Be3N2 (triberyllium dinitride) (space group Ia-3), neutral Va(Be) center, Be-rich limit by ML-r2SCAN → defect formation energy 4.84 eV
Ti2SnO5 (space group P-3), neutral Va(O) center, O-rich limit by ML-r2SCAN → defect formation energy 5.35 eV
Sr4Te3S (space group P-4m2), neutral Va(Sr) center, Sr-rich limit by ML-r²SCAN+rVV10 → defect formation energy 5.87 eV
Sc6Mg5Ga (space group P4222), neutral Va(Ga) center, Ga-rich limit by ML-r2SCAN → defect formation energy 2.77 eV
K2ZrGe3O9 (space group P63/m), neutral O vacancy, O-rich by ML-HSE06 → defect formation energy 3.44 eV
ZnC4O4·2H2O (space group C2/c), neutral Va(Zn) center, Zn-rich limit by ML-r2SCAN → defect formation energy 6.48 eV
Hf3C2O (space group C2/m), neutral Va(C) center, C-rich limit by ML-r2SCAN → defect formation energy 2.93 eV
CaTi2O5 (space group Cmcm), neutral O vacancy, O-rich by ML-r2SCAN → defect formation energy 5.30 eV
Sr4Rh2Ga3 (space group C2/m), neutral Va(Rh) center, Rh-rich limit by ML-r2SCAN → defect formation energy 1.60 eV
CdSb2Se2S2 (space group R-3m), neutral Va(Sb) center, Sb-rich limit by ML-r²SCAN+rVV10 → defect formation energy 1.50 eV
melilite-type Ba2MgGe2O7, neutral Va(O) center, O-rich limit by ML-HSE06 → defect formation energy 3.55 eV
C17H16N2S (space group P-1), neutral Va(N) center, N-rich limit by ML-r2SCAN → defect formation energy 1.52 eV